Surrogate-model predictions for real and hypothetical materials:

Compound & Space group & Case & Functional & Remark & Result \\
\hline
BaLa$_{2}$Zn$_{3}$ intermetallic & P4/mmm, no. 123 & Ba_La–La_Ba double antisite, charge: 0 & ML-DFT-r2SCAN & - & formation energy of a pair of neighbouring anti-site defects 0.33 eV \\
BaSrGdBiO$_{6}$ & P$\bar{1}$, no. 2 & - & ML-DFT-r2SCAN & - & total (electronic + ionic) dielectric constant 22.3 \\
KCa$_{2}$Tl$_{4}$Te$_{8}$Cl$_{17}$ & P4/nmm, no. 129 & - & ML-DFT-HSE06 & - & predicted E$_{gap}$ 1.59 eV \\
amorphous Ge13Se41Te46 & - & - & ML-DFT-r2SCAN & a learned potential made the glass & low-frequency dielectric constant 18.9 \\
Tm$_{4}$Cd$_{2}$As$_{2}$Se$_{3}$O$_{8}$ & P$\bar{1}$, no. 2 & - & ML-DFT-r2SCAN & - & total (electronic + ionic) dielectric constant 15.8 \\
sodium nickel carbide (NaNiC$_{2}$) & P4$_{1}$2$_{1}$2, no. 92 & - & ML-DFT-HSE06 & - & predicted E$_{gap}$ 1.60 eV \\
a-SiO$_{2}$/a-HfO$_{2}$ interface with Zr–La oxide interlayer (cation ratio 75:25) & - & - & ML-DFT-r2SCAN & a learned potential made the glass; this method failed a lab check; the HfO2 is largely crystalline & shift in threshold voltage -0.257 V \\
Sm$_{9}$Sb$_{15}$IrAu$_{9}$ & I$\bar{4}$3d, no. 220 & - & ML-r2SCAN+rVV10 & - & ΔE$_{f}$ -0.87 eV/atom \\
GeSb2 & Pa-3 & - & ML-DFT-r2SCAN & - & direction-averaged coefficient of linear thermal expansion (CLTE) at room temperature 13.1 ppm/K \\
LiCaP & P4/nmm & (110) surface & ML-DFT-r2SCAN & - & IP 3.47 eV \\
Li$_{3}$Y$_{12}$Rh intermetallic & P2/m, no. 10 & Y diffusion via vacancies, path: the easiest & ML-r2SCAN on a learned potential's paths & - & activation energy for migration 0.63 eV \\
sodium fluoride (NaF) & F$\bar{4}$3m, no. 216 & - & ML-DFT-HSE06 & - & predicted E$_{gap}$ 7.62 eV \\
Te in the Cu matrix (T = 700 K) & - & - & ML-DFT-r2SCAN & - & Gibbs energy of GB segregation -0.93 eV \\
P4$_{2}$/mnm ZnSb$_{2}$O$_{6}$ (100) on F$\bar{4}$3m GaSb (110) & - & - & ML-r2SCAN+rVV10 & this method failed a lab check & ideal work of separation 1.33 J m⁻² \\
rubidium thorium molybdenum oxide (Rb$_{4}$ThMo$_{4}$O$_{16}$) & C2/c, no. 15 & Li interstitial defect (Li$_{i}$), in the growth that favours it most & ML-r2SCAN with HSE06 band edges & further charges may be stable & defect formation energy E^f for a mid-gap Fermi level -0.42 eV \\
strontium lanthanum uranium oxide (Sr$_{2}$LaUO$_{6}$) & P$\bar{3}$m1, no. 164 & - & ML-r2SCAN+U & - & ΔE$_{f}$ -3.49 eV/atom \\
niobium nickel silicide (Nb$_{4}$NiSi) & P4/mcc, no. 124 & - & ML-DFT-r2SCAN & without LO-TO splitting & highest Γ-point phonon frequency 403 cm⁻¹ \\
BaCaSn intermetallic & Pnma, no. 62 & (101) facet & ML-DFT-r2SCAN & - & surface energy per unit area 0.58 J m⁻² \\
TaPt$_{3}$ intermetallic & Pm$\bar{3}$m, no. 221 & (210) facet & ML-BEEF-vdW, on RPBE's structures & - & energy of adsorption E$_{ad}$ of hydrogen at the BEEF-vdW level -0.36 eV \\
Zr6Ta18Ag21Sn18Ge6Ru7 & Pmmn & - & ML-DFT-r2SCAN & - & K$_{0}$ 142 GPa \\
Tl2MnS2 & R3 & (02-21) surface, from the bulk band edges & ML-DFT-HSE06 & - & IP 4.83 eV \\
In$_{3}$PO$_{7}$ & C222$_{1}$, no. 20 & - & ML-DFT-HSE06 & - & optical dielectric constant 3.89 \\
cubic ScY$_3$O$_6$ & Ia$\bar{3}$ & substitutional Sm on the Sc site & an ML model of the study of a defect (r2SCAN, against HSE06's band edges) & further charges may be stable & defect formation energy at mid-gap under the most favorable growth conditions 0.19 eV \\
interface between crystalline V$_{3}$NbC$_{4}$ and Al$_{2}$O$_{3}$ & - & - & ML-DFT-r2SCAN & a learned potential made the glass & rigid work of separation 0.90 J m⁻² \\